Estimates, from a fitted model

Columns: ML-estimated volume per atom [Å³ per atom]; ML-estimated Debye temperature [kelvin]
Fe4SiTeCl2O7 is 14.46, 358
Cs2.25Rb0.75Mo2I9 is 41.5, 105
PrAgSn is 25.0, 252
Zr3S3Br is 20.8, 314
Ru0.8Fe0.2B2 (P6/mmm) is 8.70, 670
Pd3H20C14S4Cl2O12 is 11.73, 239
H6K2O6Si (R-3) is 10.58, 404
Eu3Ho6Ga2Sn6O27 is 12.83, 437